formula & space group & case & functional & remark & result \\
\hline
Ta2Y6C & I4/mmm & - & ML-r²SCAN & - & G-modulus 36.2 GPa \\
crystalline RuV on amorphous Al2O3 & - & - & ML-r²SCAN & a learned potential made the glass & unrelaxed work of separation 2.77 J m-2 \\
VB3 (001) & C2/c & - & an ML model of the study of adsorption in HSE06 (starting from r2SCAN's structures) & - & adsorption energy E_ads of OH calculated with the HSE06 hybrid functional -0.58 eV \\
KNbO3/SrHfO3 heterojunction, pseudomorphic on KTa0.75Nb0.25O3(001) & - & - & an ML model of a dielectric-dependent hybrid + SOC & this method failed a lab check & valence band discontinuity ΔE_v (positive if higher in KNbO3) 0.40 eV \\
Mn2SiNiO7 & P63/mmc & - & ML-r2SCAN+U & - & CBM effective mass 2.26 m0 \\
Ta7BiP & I4cm & - & ML-r2SCAN+rVV10 & - & bulk modulus B 141 GPa \\
Tb3Fe11Cu5Hg9 & Pmm2 & - & ML-r²SCAN & - & bulk modulus B 98 GPa \\
Sr2CuO2ICl & P-1 & - & ML-HSE & - & estimated bandgap energy 2.72 eV \\
ZnNi2As2 & P-3m1 & - & ML-r²SCAN & - & G-modulus 28.9 GPa \\
Zr6NbAu5 (010) & Cmmm & - & ML-r²SCAN & - & γ_surf 1.55 J m-2 \\
Ca2BN2H (11-1) & P21/m & - & ML-r²SCAN & - & E_vac − E_VBM 4.21 eV \\
InVSbF6 (01-12) & P3 & from the bulk band edges & ML-r2SCAN+U & - & E_vac − E_VBM 4.49 eV \\
V8NiPd7 & Cmmm & paired Pd-on-V and V-on-Pd antisites, charge: 0 & ML-r²SCAN & - & swap energy ΔE_swap for two nearby atoms 0.27 eV \\
Pt2SbAs3 (101) & P21 & - & ML-r²SCAN & - & γ_surf 1.16 J m-2 \\
TaNbSi2Rh (112) & Immm & - & an ML model of the study of adsorption in HSE06+D4 (starting from r2SCAN's structures) & - & HSE06-D4 E_ad of O -1.67 eV \\
Si4As2PdPb6S18 & P1 & - & ML-r2SCAN+rVV10 & - & CBM effective mass 4.3 m0 \\
CdZnS2 & P-1 & - & ML-r2SCAN+rVV10 & - & CBM effective mass 0.201 m0 \\
Au (001)–LaInO3 (001) (orthorhombic perovskite structure) interface & - & - & ML-r2SCAN+rVV10 with HSE06 band edges & - & n-type Schottky barrier height 2.17 eV \\
HfSi2/ZnO (10-10) metal-semiconductor junction & - & - & ML-r2SCAN with HSE06 band edges & this method failed a lab check & n-type Schottky barrier height -0.37 eV \\
CrHgZn2S4 & I-42m & - & ML-r2SCAN+rVV10 & - & m_h 1.79 m0 \\
Ca7Ta2N9 & Fm-3m & - & ML-r²SCAN & - & G-modulus 60 GPa \\
Immm Ti3B4(001) on Pca21 ZrO2(100) & - & - & ML-r2SCAN+rVV10 with HSE06 band edges & this method failed a lab check & n-type Schottky barrier height 1.19 eV \\
glassy germanium-arsenic-tellurium-selenium (43 at.% Ge, 18 at.% As, 34 at.% Te and 5 at.% Se) & - & - & ML-r2SCAN+rVV10 & a learned potential made the glass & ρ 5.29 g/cm³ \\
TlAl3O6 & P-1 & Al_Tl–Tl_Al double antisite, charge: 0 & ML-r²SCAN & - & swap energy ΔE_swap for two nearby atoms 0.74 eV \\